| crystal | symmetry | case | theory | ionization energy [eV] |
|---|---|---|---|---|
| LaCrO3 | Pnma | (101) surface, from the bulk band edges | ML-HSE | 5.09 |